The following values are all machine-learning estimates of the named functional's results, rather than calculations or measurements. Some random noise has been added.

We report the ML-estimated HSE06 hybrid DFT total cluster binding energy for a vacancy with one B and two Bi on neighbouring lattice sites in diamond cubic Si (Fd-3m) (remark: all defects neutral) as 4.3 eV.
Checked the ML-estimated HSE06 hybrid DFT neutral-interstitial binding energy for an interstitial W atom held at a vacancy whose nearest neighbours include four Al in α-germanium and got about 3.0 eV.
Note on the Co–Co complex (Co_Si–Co_i) in zinc-blende Si0.5Ge0.5 (an ordered alloy): binding energy (positive if they attract) (between neutral defects) with ML-estimated HSE06 hybrid DFT is 1.9 eV.
Evaluating the total complex binding energy (summed formation energies of the neutral constituents minus that of the neutral cluster) for a vacancy whose nearest neighbours include one Ga and one In in diamond cubic Si (Fd-3m, cubic) with ML-estimated HSE06 hybrid DFT gives about 3.4 eV.
The ML-estimated HSE06 hybrid DFT result for the incremental binding energy (separate cluster and interstitial minus the combined complex, all neutral) of a dopant-vacancy complex of composition S3V in germanium with the Cl interstitial attached is about 3.4 eV.
ML-estimated HSE06 hybrid DFT predicts the binding energy (positive if they attract) (between neutral defects) for a defect pair of a Pd interstitial defect and an Ag substitutional in α-germanium to be 1.25 eV.
The ML-estimated HSE06 hybrid DFT prediction for the binding energy for neutral pair from neutral constituents (isolated defects minus complex) of the N–Ni complex (N_i–Ni_i) in diamond-cubic Ge (Fd-3m) is 1.6 eV.
We consider the Ge_Si-Te_Si complex in Si, for which the ML-estimated HSE06 hybrid DFT binding energy (positive if they attract) (between neutral defects) is 0.4 eV.
ML-estimated HSE06 hybrid DFT puts the pairing energy (neutral pair from neutral constituents, energy released on pairing) for an interstitial Co atom adjacent to Ge-site Sc in zincblende Si0.5Ge0.5 (F-43m, alloy with ordered site occupancy) at 2.2 eV.
Estimated complex binding energy (isolated defects minus complex) for neutral pair from neutral constituents for vanadium in an interstitial position paired with Pd in an interstitial position in elemental silicon (ML-estimated HSE06 hybrid DFT): about 0.9 eV.
For the binding energy (positive if they attract) (between neutral defects) of the hafnium–nitrogen complex (Hf_i–N_i) in zinc-blende Si0.5Ge0.5 (compositionally ordered alloy), ML-estimated HSE06 hybrid DFT yields 2.7 eV.
The ML-estimated HSE06 hybrid DFT prediction for the Eb (neutral defects, energy cost of separating the pair) of a substitutional palladium dopant adjacent to an interstitial ruthenium atom in silicon (Si) is 1.98 eV.
With ML-estimated HSE06 hybrid DFT, the E_bind (neutral pair from neutral constituents, positive means attraction) for a vacancy of Ge next to interstitial Zr in zinc-blende SiGe (F-43m, an ordered alloy) is 3.0 eV.
With ML-estimated HSE06 hybrid DFT, the total cluster binding energy for the vacancy-dopant cluster SnSeV in diamond cubic silicon (remark: all defects neutral) is about 3.9 eV.
The ML-estimated HSE06 hybrid DFT E<sub>bind</sub> (energy released on pairing) for neutral defects for As on Ge's site next to Sn on Ge's site in diamond-cubic Ge (Fd-3m) is 0.61 eV.
The attachment energy (one extra neutral interstitial joining a neutral cluster, positive if bound) that ML-estimated HSE06 hybrid DFT assigns to the H interstitial held at a cluster of one P substituted next to a vacancy in diamond-cubic Ge (Fd-3m) is 2.2 eV.
ML-estimated HSE06 hybrid DFT | a chromium–selenium defect pair (Cr_i–Se_Si) in Si | binding energy of the complex for neutral pair from neutral constituents (positive means attraction) | 0.8 eV
The value we adopt for the ML-estimated HSE06 hybrid DFT association energy for neutral pair from neutral constituents (energy cost of separating the pair) of a pair made of an interstitial nickel atom and an interstitial fluorine atom in zinc-blende Si0.5Ge0.5 (modeled as an ordered alloy) is about 1.2 eV.
